# Learned estimates of DFT results for possibly hypothetical materials

Formula  Theory  Mass density [g/cm^3]
amorphous Si64Ta36 oxynitride with 35% N  an ML model of a learned potential  4.59
amorphous Ge₁₀As₂₂Se₅₅Cl₁₃  an ML model of a learned potential  3.92
amorphous La76Si24 oxide  an ML model of a learned potential  5.48
amorphous Y₀.₄₉Si₀.₃₆Al₀.₁₅O₁.₄₆₃N₀.₁₄₅  an ML model of a learned potential  4.01
amorphous 48.1Ta₂O₅·37La₂O₃·14.8TiO₂  an ML model of a learned potential  6.09
amorphous Ta₀.₅₇Si₀.₄₃O₁.₈₉₇N₀.₂₅₉  an ML model of a learned potential  5.08
amorphous Si₀.₆₂Ta₀.₂₃Ti₀.₁₅O₁.₁₇N₀.₆₃  an ML model of a learned potential  4.08
amorphous Al₁₇Sb₈Se₇₅  an ML model of a learned potential  4.24
amorphous Si₀.₇₇Al₀.₂La₀.₀₃O₁.₀₀₂N₀.₅₈₉  an ML model of a learned potential  2.84
amorphous Ge₆As₄₁S₅₃  an ML model of a learned potential  3.08
amorphous Ga₉Si₅₂Te₅S₃₄  an ML model of a learned potential  2.92
amorphous Ga9As6Se85  an ML model of a learned potential  4.22
amorphous Al63Sb27La10 oxynitride with 35% N  an ML model of a learned potential  4.27
amorphous 59.8Al₂O₃·36.1SiO₂·4.1Ta₂O₅  an ML model of a learned potential  3.09
amorphous La73Si27 oxynitride with 12% N  an ML model of a learned potential  5.48
amorphous S71Ta29 oxynitride with 28% N  an ML model of a learned potential  4.43
amorphous 81.6SiO₂·11.7Y₂O₃·6.7SrO  an ML model of a learned potential  2.96
amorphous Si50Al46Sc4 oxynitride with 20% N  an ML model of a learned potential  2.72
amorphous Si₁₁As₁₂Se₁₃S₆₄  an ML model of a learned potential  2.42
amorphous 83SiO₂·10.5Y₂O₃·6.4Ta₂O₅  an ML model of a learned potential  3.28
amorphous 89SiO₂·8SrO·3MgO  an ML model of a learned potential  2.39
amorphous Si39Ga9Te52  an ML model of a learned potential  4.25
amorphous 67.5SiO₂·23.2Ta₂O₅·9.3La₂O₃  an ML model of a learned potential  4.62
amorphous Si92Ca8 oxynitride with 14% N  an ML model of a learned potential  2.44